Output of a DFT surrogate (not simulated directly).

When the neutral V_Te defect in HfPTe (Immm) (Te-rich) is calculated with ML-r2SCAN+rVV10, the formation energy is 2.00 eV.

When the neutral V_Te defect in MgCu2GeTe4 (P212121) (Te-rich) is calculated with ML-hybrid DFT (HSE06), the formation energy is 1.95 eV.